Formula  Theory  n-type Schottky barrier height [eV]
Pb(111) on B2O3(01−11) (trigonal boria structure)  ML-r²SCAN+rVV10 with HSE06 band edges  2.64